compound & symmetry & case & method & remark & result \\
\hline
P-3m1 CaCd2As2(0001) on P-3m1 Li2CeP2(0001), fit 2 & - & - & ML-r²SCAN+rVV10 with HSE06 band edges & - & valence band discontinuity ΔE$_v$ (positive if higher in CaCd$_2$As$_2$) 0.89 eV \\
Sc$_2$RuSn & F$\bar{4}$3m & - & ML-r²SCAN+rVV10 & - & isotope-pure κ$_{ph}$ at T = 300 K, averaged over directions (BTE, r2SCAN) 4.9 W/m-K \\
FeCoB glass (atomic ratio Fe:Co:B = 60:15:25) & - & - & ML-DFT-r2SCAN & a learned potential made the glass & density 7.45 g/cc \\
Sc2RhZr3 & P63/mmc & - & ML-DFT-r2SCAN & - & B$_0$ 94 GPa \\
Zn–Mg–Al–In–O glass (20.9 at.% Zn, 11.1 at.% Mg, 8.4 at.% Al, 6 at.% In and 53.6 at.% O) & - & - & ML-r²SCAN+rVV10 & a learned potential made the glass & Young's modulus E 107 GPa \\
(20$\bar{1}$) La$_8$ZnIn$_2$ surface & C2/m & - & ML-DFT-r2SCAN & - & E$_{vac}$ − E$_F$ 2.94 eV \\
a-ZrO$_2$–crystalline NiW interface & - & - & ML-DFT-r2SCAN & a learned potential made the glass & unrelaxed W$_{sep}$ 3.09 J m⁻² \\
Pt$_4$SeS$_3$ & P$\bar{4}$m2 & - & ML-DFT-r2SCAN & - & B$_0$ 137 GPa \\
MgRh$_5$Al$_4$ & P4/mmm & - & ML-DFT-r2SCAN & - & elastic shear modulus 114 GPa \\
(100) HfAsTe surface & Immm & - & ML-RPBE & - & H adsorption energy (RPBE) 0.40 eV \\
GaSiSbS glass (atomic ratio Ga:Si:Sb:S = 16:39:14:31) & - & - & ML-r²SCAN+rVV10 & a learned potential made the glass & density 3.51 g/cc \\
monolayer PtTe2 on NbC(100) & - & - & ML-r²SCAN+rVV10 with HSE06 band edges & this method failed a lab check & barrier height Φ$_{Bn}$ 0.50 eV \\
TiN(001) on BaO(001) (rock salt structure) & - & - & ML-r²SCAN+rVV10 & this method failed a lab check & interfacial cleavage energy 0.73 J m⁻² \\
boron arsenate (BAsO$_4$) & Cc & hydrogen interstitial & an ML model of the study of a defect (r²SCAN, against HSE06's band edges) & further charges may be stable & ΔH$_f$ of the defect at E$_F$ = E$_{VBM}$ + E$_g$/2 in its most favorable growth limit 1.22 eV \\
Nb2SiTe4 & P21/c & - & ML-r²SCAN and r²SCAN+rVV10 & - & static dielectric constant ε$_0$ 17.1 \\
amorphous Zn49Sn38Ga13 oxide & - & - & ML-DFT-r2SCAN & a learned potential made the glass & zero-frequency dielectric constant 14.2 \\
GaN (0001) with a Sr$_5$Ge$_3$ overlayer & - & - & ML-DFT-r2SCAN & - & interface energy 1.11 J m⁻² \\
cubic InP (110) covered by zinc-blende AlSb (110) & - & - & ML-r²SCAN+rVV10 with HSE06 band edges & - & valence band discontinuity ΔE$_v$ (positive if higher in AlSb) 0.58 eV \\
FeTaBP glass (atomic ratio Fe:Ta:B:P = 69:5:14:12) & - & - & ML-DFT-r2SCAN & a learned potential made the glass & formation energy per atom (E$_{form}$) -0.07 eV per atom \\
C$_6$ON$_2$S$_4$F & P6$_3$/mmc & - & ML-r²SCAN+rVV10, from the Fermi surface & - & mean free-carrier plasma frequency ω$_{pl}$ 1.01 eV \\
TaRhPt$_{14}$ & P4/mmm & - & ML-DFT-r2SCAN & - & enthalpy of formation -0.21 eV per atom \\
Ti–Zr–O glass (23.3 at.% Ti, 10 at.% Zr and 66.7 at.% O) & - & - & ML-r²SCAN+rVV10 & a learned potential made the glass & Young's modulus E 129 GPa \\
zircon-type CaCrO$_4$ (100) covered by cubic ZnS (111)A & - & - & ML-r²SCAN+rVV10 with HSE06 band edges & - & valence band discontinuity ΔE$_v$ (positive if higher in ZnS) 2.56 eV \\
P-4m2 InGaSb2(100) [zincblende (110)] on Fm-3m Rb2TeCl6(100) & - & - & ML-r²SCAN+rVV10 & this method failed a lab check & work of separation (WoS) 0.14 J m⁻² \\
La16PdAu7 & P-3 & (11-20) surface & ML-RPBE & - & C adsorption energy (RPBE) 1.44 eV \\
GeSi$_2$S$_2$ glass & - & - & an ML model of a learned potential & - & density 2.70 g/cc \\
Si–Mg–Ti–O–N glass (22.9 at.% Si, 11.8 at.% Mg, 3.4 at.% Ti, 56.2 at.% O and 5.6 at.% N) & - & - & an ML model of a learned potential & - & density 2.61 g/cc \\
Ti$_2$PoO$_6$ & C2 & - & ML-DFT-HSE06 & - & estimated band gap 3.44 eV \\
amorphous Te15As10S75 & - & - & an ML model of a learned potential & - & density 2.97 g/cc \\
Ba3Pd2Bi7 & Cmmm & - & ML-r²SCAN+rVV10 & - & elastic shear modulus 13.7 GPa \\
(001) CoHf$_2$O$_5$ surface & P2$_1$/m & - & ML-DFT-r2SCAN & - & surface energy γ 0.98 J m⁻² \\
CoZn13 on Si(110), with segregated Hf & - & - & ML-r²SCAN with HSE06 band edges & this method failed a lab check & barrier height Φ$_{Bn}$ 0.44 eV \\